ML-r2SCAN gives a-SiO2/(Li,B)Ox/a-HfO2 (Li:B = 75:25 in the interlayer) (remark: a learned potential made the glass; this method failed a lab check; the HfO2 is largely crystalline) a gate threshold voltage shift of -0.806 V. ML-r2SCAN+rVV10 predicts that the copper mercury iron selenide Cu2HgFeSe4 (P2_1/m) has an estimated energy band gap of 0.00 eV. ML-HSE06 gives the (010) surface of Mn2ZnPF15 (Cm) (from the bulk band edges) an E_vac − E_VBM of 10.53 eV. ML-r2SCAN predicts that amorphous SiO2/HfO2 with an oxide layer of 50% Al and 50% Ra, at 3.6×10¹⁴ cations/cm² (remark: a learned potential made the glass; this method failed a lab check; the HfO2 is largely crystalline) has a gate threshold voltage shift of -0.607 V.